Estimated by a model fitted to DFT

ML-DFT-HSE06 gives the Ga_Al–S_O center in sapphire (Al2O3) a binding energy (positive = bound) for Ga_Al (q = 0) + S_O (q = +4) → (Ga_Al–S_O) (q = +4) of 0.47 eV.